* CH₂ClHgN₅ (#14): ML-r2SCAN+rVV10 G-modulus 11.7 GPa
* Y3Mg3Sc3AgPt2 (P4mm): ML-r²SCAN bulk modulus K 65 GPa
* Nb₃Hf on an Al₂O₃ substrate, interfacial oxygen 7 nm⁻²: ML-r²SCAN (remark: a learned potential made the glass; this method failed a lab check) effective workfunction Φ_eff 3.97 eV
* MgSnO3 (R-3): ML-HSE06 static dielectric constant 10.1
* AgAl3As2Se2 (P-4m2), Se vacancy: ML-DD-RSH-CAM (remark: further charges may be stable) ε(0/-1) − Ev 1.42 eV
* scandium lanthanum antimonide (ScLa₂Sb) (#156): ML-r2SCAN+rVV10 formation energy from the elements -0.67 eV per atom
* SiTiO₄ (#4), (102) slab, from the bulk band edges: ML-HSE06 valence band maximum below the vacuum level 9.56 eV
* Pr3Sc3Ga4S15 (P63mc): ML-r2SCAN, quasi-harmonic to first order r2SCAN-calculated average linear thermal expansivity at T = 300 K 8.9 ppm/K
* chromium hafnium titanium oxide (CrHfTiO₇) (#166): ML-r2SCAN+rVV10 electron band mass 1.90 m₀
* magnesium lanthanum indium oxide (Mg₂LaIn₃O₉) (#70): ML-r2SCAN+U bulk modulus K 139 GPa
* La₆BMoAuO₁₅ (#8), neutral O vacancy (VO), O-rich: ML-r²SCAN E_form 1.56 eV
* Ga₇Ag₈SbSe₈O₈ (#1), (11-1) slab: ML-r²SCAN surface formation energy 0.39 J/m²
* intermetallic Li₂InAl (#216), (110) slab: ML-r²SCAN work function 3.97 eV
* CuZn(110) on Zr-ended ZrB2(0001) (aluminium diboride structure): ML-r2SCAN+rVV10 (remark: this method failed a lab check) separation work 3.87 J/m²
* silver platinum iridium sulfide (Ag₁₅Pt₂Ir₁₅S₃₂) (#10), (11-1) slab: ML-r²SCAN surface formation energy 0.85 J/m²
* AlN (P63mc), N on Al's site: ML-DD-RSH-CAM (remark: further charges may be stable) ε(0/-1) − Ev 3.39 eV
* beta2-ThNa₂F₆: ML-r²SCAN static dielectric constant 10.0
* Au₂ScAg₂KS₆ (#147): ML-HSEsol predicted Eg 1.43 eV
* thorium hafnium selenide (ThHf₈Se₁₈) (#166): ML-r2SCAN+rVV10 electron band mass 0.55 m₀
* Sb(0001) on YAlO₃(010) (orthorhombic perovskite structure): ML-r2SCAN+rVV10 with HSE06 band edges barrier height ΦBn 3.70 eV
* amorphous SiO2/HfO2 with an oxide layer of 50% Ba and 50% Sn: ML-r²SCAN (remark: a learned potential made the glass; this method failed a lab check; the HfO2 is largely crystalline) threshold voltage shift -0.796 V
* hexagonal YSi₂(10-10)/tetragonal NaMgAs(001) interface: ML-r2SCAN+rVV10 (remark: this method failed a lab check) ideal work of separation (W_sep) 0.53 J/m²
* Ag2CdSnTe4 (I-42m), Ag on Cd's site, in the growth that favours it most: ML-r2SCAN+rVV10 with HSE06 band edges (remark: further charges may be stable) ΔHf (EF = E_VBM + Eg/2) 0.18 eV
* TaS₂/AlGaN₂(000-1): ML-r2SCAN with HSE06 band edges (remark: this method failed a lab check) barrier height ΦBn 2.21 eV
* rhombohedral GeSb₂Te₄(0001) covered by cubic NaF(100): ML-r2SCAN+rVV10 with HSE06 band edges valence band offset of NaF with respect to GeSb₂Te₄ -3.89 eV
* Nb₂InKB₄O₁₂ (#10): ML-r²SCAN high-frequency dielectric constant ε∞ (r2SCAN) 3.52
* pyrochlore Sm₂Ge₂O₇: ML-r2SCAN+rVV10 (remark: 4f levels left out) predicted Eg 3.77 eV
* Tm4Pt3Cu (Pm), neutral Cu vacancy, Cu-rich: ML-r²SCAN E_form 0.79 eV
* Sb (#166), isolated Ni impurity: ML-r2SCAN+rVV10 solution energy relative to the elemental solute 0.98 eV
* intermetallic SrCaPd₂Sn₄ (#38): ML-r²SCAN predicted Eg 0.00 eV
* AuTl3Bi (C2/m): ML-r²SCAN predicted Eg 0.00 eV
* NiCuOs (P21/m), (010) surface: ML-r²SCAN surface formation energy 2.24 J/m²